Estimates for ideal, clean interfaces

Q: What does ML-r²SCAN+rVV10 give for P-3m1 Ni2In3(10-10) on P6/mmm AlB2(0001)?
A: The work of separation is 2.8 J/m².

Q: What does ML-r²SCAN+rVV10 give for P63/mmc WB2(0001) on Pnma TiSi(110)?
A: The work of separation is 4.3 J/m².

Q: What does ML-r²SCAN+rVV10 give for Pm-3m HfRu (110) with an I-4 Zr3Te (110) overlayer?
A: The work of separation is 3.7 J/m².

Task: estimate the ML-r²SCAN+rVV10 result for Mo(110) on Y2SiO5(−111) (X2 oxyorthosilicate structure) (remark: this method failed a lab check: a work of adhesion's change between two substrates).
Answer: work of separation 1.4 J/m²

Q: What does ML-r²SCAN+rVV10 give for Cmc21 BaZnF4 (010) with a P31c Ge3N4 (10-10) overlayer?
A: The work of separation is 1 J/m².

Task: estimate the ML-r²SCAN+rVV10 result for Pmc21 AlGaN2 (010) [wurtzite (10-10)] with a Cmc21 Si2N2O (110) overlayer.
Answer: work of separation 1.8 J/m²

Task: estimate the ML-r²SCAN+rVV10 result for Fd-3m Si (110) with a R-3m SrCN2 (01-12) overlayer.
Answer: work of separation 1.3 J/m²